Al2Ba2SiO7 (P21, no. 4) was studied in ML-r2SCAN + spin-orbit coupling, where its Eg (r2SCAN+SOC) equals 4.80 eV.
Within ML-r2SCAN + spin-orbit coupling, Rb3MoN3 (Cmcm) is found to have an Eg (r2SCAN+SOC) of 1.50 eV.